Machine-learning estimates, not calculations

The Hf_Si substitutional defect as a nearest neighbour of a single Y atom replacing Si in orthorhombic Si2N2O was studied in surrogate HSE06, where its pair binding energy (Hf_Si(0) + Y_Si(0) → Hf_Si–Y_Si(0)) equals 0.44 eV.
Within estimated HSE06, the La_Al-Ni_i pair in sapphire (Al2O3) (remark: shallow levels aren't counted) is found to have a ε(+1/0) referenced to the valence band edge of 4.41 eV.
Within ML-predicted HSE06, the Be_Hf-N_i complex in monoclinic HfO2 (remark: shallow levels aren't counted) is found to have a thermodynamic charge transition level (+3/+1) from the valence band of 0.94 eV.
Na on Ga's site next to P on O's site in crystalline InGaZnO4, with Ga and Zn ordered in rows was studied in surrogate HSE06 (remark: shallow levels aren't counted), where its +1/-1 level, VBM-referenced equals 2.45 eV.